Surrogate-model predictions for materials that may not exist

ML-HSEsol gives monoclinic Al4SiS4 in C2/c an ε(0) of 7.8.
ML-r2SCAN+U and HSE06 predicts that orthorhombic CaMnAl2O6 in Cmcm has an ε(0) of 10.0.
ML-r2SCANh predicts that Hg2MoO4 in C2/c has an ε(0) of 15.9.
ML-hybrid DFT (HSE06) gives rhombohedral Na4Ta3NbO12 in R3 an ε(0) of 46.2.